amorphous Sb49Ge13Te38 by ML-r2SCAN+rVV10 (remark: a learned potential made the glass) -> modulus of elasticity in tension 26.3 GPa
amorphous Se0.65In0.19Si0.16 by ML-r2SCAN+rVV10 (remark: a learned potential made the glass) -> modulus of elasticity in tension 20.5 GPa
amorphous silicon aluminum calcium boron oxynitride (Si0.57Al0.19Ca0.12B0.12O1.089N0.424) by ML-r2SCAN+rVV10 (remark: a learned potential made the glass) -> modulus of elasticity in tension 104 GPa
amorphous boron-hydrogen (97 at.% B and 3 at.% H, mass density 2.424 g cm⁻³) by ML-r2SCAN+rVV10 (remark: a learned potential made the glass) -> modulus of elasticity in tension 362 GPa
amorphous Ta53Mg47 oxide by ML-r2SCAN+rVV10 (remark: a learned potential made the glass) -> modulus of elasticity in tension 110 GPa
amorphous Mg0.62Nb0.38O1.57 by ML-r2SCAN+rVV10 (remark: a learned potential made the glass) -> modulus of elasticity in tension 108 GPa
amorphous In0.45Ga0.28Sn0.18Ge0.09O1.64 by ML-r2SCAN+rVV10 (remark: a learned potential made the glass) -> modulus of elasticity in tension 111 GPa
amorphous Ge0.88N0.09B0.03 (mass density 3.338 g cm⁻³) by ML-r2SCAN+rVV10 (remark: a learned potential made the glass) -> modulus of elasticity in tension 180 GPa